At the ML-r²SCAN+rVV10 level, CrI (C2/m) shows a vibrational Helmholtz free energy at 50 K of 21.8 meV per atom. According to ML-DFT-r2SCAN, ordered Ba0.75Ca0.25O (Cmmm) has a vibrational Helmholtz free energy at 50 K of 32.8 meV per atom. At the ML-DFT-r2SCAN level, YPd2Si2 (P4/nmm) shows a vibrational Helmholtz free energy at 50 K of 35.0 meV per atom. According to ML-DFT-r2SCAN, K4Ba2CaRh2O10 (C2/m) has a vibrational Helmholtz free energy at 50 K of 48.9 meV per atom. At the ML-DFT-r2SCAN level, Na6CuGe2O8 (P-1) shows a vibrational Helmholtz free energy at 50 K of 58.8 meV per atom. At the ML-DFT-r2SCAN level, LuAl11O17 (P6_3/mmc) shows a vibrational Helmholtz free energy at 50 K of 89.0 meV per atom. At the ML-DFT-r2SCAN level, Be2Tl8Cd14Ag7AuSe32 (R3m) shows a vibrational Helmholtz free energy at 50 K of 20.3 meV per atom. At the ML-DFT-r2SCAN level, LiSb3O8 (P21/c) shows a vibrational Helmholtz free energy at 50 K of 75.0 meV per atom. According to ML-r²SCAN+rVV10, Be4Ga2Cu2TeRuSe9 (Pbca) has a vibrational Helmholtz free energy at 50 K of 41.1 meV per atom. According to ML-DFT-r2SCAN, Mg2B3S5F3 (Pnma) has a vibrational Helmholtz free energy at 50 K of 70.0 meV per atom. According to ML-r²SCAN+rVV10, MnNb2S6 (C2/m) has a vibrational Helmholtz free energy at 50 K of 45.8 meV per atom. At the ML-DFT-r2SCAN level, olivine-type Mg2GeSe4 shows a vibrational Helmholtz free energy at 50 K of 30.5 meV per atom. According to ML-r²SCAN+rVV10, ZnI2 (I41/acd) has a vibrational Helmholtz free energy at 50 K of 15.6 meV per atom. According to ML-DFT-r2SCAN, AlCuAs (P4/nmm) has a vibrational Helmholtz free energy at 50 K of 31.5 meV per atom. According to ML-DFT-r2SCAN, Ba2Th3Co4Si6 (I4/mmm) has a vibrational Helmholtz free energy at 50 K of 34.6 meV per atom. According to ML-DFT-r2SCAN, SrBS3 (P2_1/c) has a vibrational Helmholtz free energy at 50 K of 54.3 meV per atom. At the ML-DFT-r2SCAN level, Ni6Ir2B (P-62m) shows a vibrational Helmholtz free energy at 50 K of 40.1 meV per atom. According to ML-DFT-r2SCAN, TaRh (Cmmm) has a vibrational Helmholtz free energy at 50 K of 26.4 meV per atom. At the ML-r²SCAN+U level, Y2BMo3O11 (C2) shows a vibrational Helmholtz free energy at 50 K of 77.0 meV per atom. According to ML-DFT-r2SCAN, ZnSnP2 (zinc tin diphosphide) (I-42d) has a vibrational Helmholtz free energy at 50 K of 40.4 meV per atom. At the ML-DFT-r2SCAN level, MgBaN4 (C2) shows a vibrational Helmholtz free energy at 50 K of 73.4 meV per atom. According to ML-DFT-r2SCAN, Mg3MoN3 (Cmcm) has a vibrational Helmholtz free energy at 50 K of 68.0 meV per atom. According to ML-r²SCAN+U, Zn5O7Pt (R3m) has a vibrational Helmholtz free energy at 50 K of 62.3 meV per atom. At the ML-DFT-r2SCAN level, Sr2ZnIrF6 (I4/m) shows a vibrational Helmholtz free energy at 50 K of 39.3 meV per atom. According to ML-DFT-r2SCAN, Ba2ZnO3 (C2/c) has a vibrational Helmholtz free energy at 50 K of 41.7 meV per atom. At the ML-r²SCAN+rVV10 level, MnCd9Te3SeS6 (P-1) shows a vibrational Helmholtz free energy at 50 K of 25.4 meV per atom. According to ML-DFT-r2SCAN, Ba3Sc6In2Sn2O19 (P-1) has a vibrational Helmholtz free energy at 50 K of 61.5 meV per atom. At the ML-DFT-r2SCAN level, TaCoGe (Pnma) shows a vibrational Helmholtz free energy at 50 K of 35.9 meV per atom. At the ML-DFT-r2SCAN level, NaCaN (Pnma) shows a vibrational Helmholtz free energy at 50 K of 46.1 meV per atom. According to ML-r²SCAN+rVV10, NiBSe3 (C2/m) has a vibrational Helmholtz free energy at 50 K of 50.1 meV per atom. According to ML-DFT-r2SCAN, ZnAlPS (Pmn2_1) has a vibrational Helmholtz free energy at 50 K of 48.5 meV per atom. At the ML-r²SCAN+rVV10 level, HgI2 (mercury(II) iodide) (Ibam) shows a vibrational Helmholtz free energy at 50 K of 9.0 meV per atom.